* Ba4AlCuPt2 (F-43m): ML-DFT (r2SCAN) resistivity at 300 K 83 μΩ cm
* Ca10Si10O (Immm): ML-DFT (r2SCAN) resistivity at 300 K 197 μΩ cm
* Li4Sc3As2P3Pt (P4/nmm): ML-DFT (r2SCAN) resistivity at 300 K 33 μΩ cm
* rhombohedral ScCoRh₂Ga₄ (No. 166): ML-DFT (r2SCAN) resistivity at 300 K 26 μΩ cm